Properties predicted by machine learning for known or invented materials (not calculations):

Ni₅Nb₁₁O₃₂ [Cmmm]
functional: ML-DFT (r2SCAN)
bulk modulus B0: 210 GPa

Zn₃BeTe₄ [I4̄2m], beryllium vacancy
functional: ML-r²SCAN+rVV10 with HSE06 band edges
remark: further charges may be stable
transition level ε(−/0) measured from the VBM: 0.2 eV

FrAlPbSeCl10 [P1]
functional: ML-r²SCAN+rVV10
electron band mass: 7 mₑ

Dy4Te3S4 [C2/m]
functional: ML-hybrid DFT (HSE06)
remark: 4f levels left out
estimated energy band gap: 2.1 eV

amorphous Mg42Si38Y20 oxynitride with 30% N
functional: ML-r²SCAN+rVV10
remark: a learned potential made the glass
formation energy per atom (E_form): -2.6 eV atom⁻¹

Re(0001) on CaSnO3(001) (orthorhombic perovskite structure)
functional: ML-r²SCAN+rVV10 with HSE06 band edges
electron Schottky barrier: 0.5 eV

(101̄) BaAgSnTe₃ surface [P2₁/m]
functional: ML-r²SCAN+rVV10
surface formation energy: 0.4 J/m2

(100) LuNiSn surface [Pnma]
functional: ML-RPBE
OH adsorption energy using the revised PBE functional of Hammer, Hansen and Nørskov: -1.9 eV

Mo (110) on lithium niobate-structured LiTaO₃ (101̄0)
functional: ML-r²SCAN+rVV10
remark: this method failed a lab check
work of separation: 1.8 J/m2

Y12Co6Cu3Pt11 [P-3m1]
functional: ML-r²SCAN, from the Fermi surface
direction-averaged plasma frequency: 2.2 eV

Ge₄V₄Re₂O₂₅ [P1̄]
functional: ML-r²SCAN+rVV10
estimated energy band gap: 2.7 eV

AgCdAcS₃ [C222]
functional: ML-r²SCANh
static dielectric constant: 14

NaGaO(SO₄) [C2/c]
functional: ML-DFT (r2SCAN)
shear modulus μ: 45 GPa

Pt2Ge on BAs(110)
functional: ML-DFT (r2SCAN)
interfacial energy σ: 0.8 J/m2

orthorhombic MoO₃ (100)/perovskite SrBiO₃ (101̄) interface
functional: ML-r²SCAN+rVV10
remark: this method failed a lab check
work of separation: 0.6 J/m2

InSbS₃ [Pnma], rhodium-on-indium substitution
functional: ML-r²SCAN+rVV10 with HSE06 band edges
remark: further charges may be stable
transition level ε(−/0) measured from the VBM: 1.7 eV

amorphous Zn₀.₀₈Sb₀.₁₉Se₀.₆₃S₀.₁
functional: ML-r²SCAN+rVV10
remark: a learned potential made the glass
E: 19 GPa

LaGaO₃/Ba₀.₅Ca₀.₅TiO₃ heterostructure on LaScO₃(001)
functional: an ML model of a dielectric-dependent hybrid + SOC
remark: this method failed a lab check
valence band discontinuity ΔEv (positive if higher in the first layer): -0.3 eV

cesium aluminate (CsAlO₂) [R3̄m]
functional: ML-hybrid DFT (HSE06)
estimated energy band gap: 4.8 eV

La12Ti12MoSe7O32 [Cm]
functional: ML-r²SCAN+U
formation energy from the elements: -3.2 eV atom⁻¹

monoclinic B₄C (010)/rhombohedral KDyS₂ (101̄1) heterojunction, lattice match 3
functional: ML-r²SCAN+rVV10 with HSE06 band edges
remark: 4f levels left out
valence band discontinuity ΔEv (positive if higher in the film): 0.7 eV

amorphous zirconium oxynitride (N/(N+O) = 0.16)
functional: ML-r²SCAN+rVV10
remark: a learned potential made the glass
formation energy per atom (E_form): -3.3 eV atom⁻¹

(001) Nb₂Mn₃Ru surface [C2/m]
functional: ML-DFT-PBEsol
vacuum work function: 4.1 eV

(111) Mg₃Si₂ surface [P4/mbm]
functional: ML-DFT (r2SCAN)
surface formation energy: 0.8 J/m2